Estimates, from a fitted model

# ML-estimated highest optical mode frequency [meV]; ML-estimated incompressibility [gigapascals]
Na2Ni(WO4)2 = 114 90
LiBr0.39Cl0.61 = 28.1 32
C3H6As4Cl6 = 311 9
CrH (P42/mmc) = 140 150
CuTe2F (P21/c) = 32.3 41
Pb0.9Sr0.1S = 19.3 51
La3TaAu3Br23 = 31.5 15
ErSn2Au = 21.1 80